Properties predicted by machine learning for materials that may not exist (not calculations).

When interstitial F in AgBC4N4 (space group P-43m) is calculated with ML-r2SCAN, against HSE06's band edges, the deepest defect level measured from the nearest band edge is 2.23 eV.

We ran ML-r2SCAN+rVV10, against HSE06's band edges on interstitial Ag in InP (space group P63mc) and found that its deepest defect level measured from the nearest band edge is 0.188 eV.

When interstitial Rh in Ag2HgSiSe3S (space group Cm) is calculated with ML-r2SCAN+rVV10, against HSE06's band edges, the deepest defect level measured from the nearest band edge is 0.388 eV.

We ran ML-r2SCAN+rVV10, against HSE06's band edges on substitutional N on the O site in orthorhombic stannous oxide (space group Pbcm) and found that its deepest defect level measured from the nearest band edge is 0.51 eV.